# Predictions of a model fitted to DFT for possibly hypothetical materials (not first-principles results)

ML-r²SCAN run on crystalline Ti3Hf on top of HfO2 (remark: a learned potential made the glass) finished: work of separation with slabs frozen at the interface geometry = 4.38 J/m2
ML-r²SCAN run on Sn3Ti on top of HfO2 (remark: a learned potential made the glass) finished: work of separation with slabs frozen at the interface geometry = 1.02 J/m2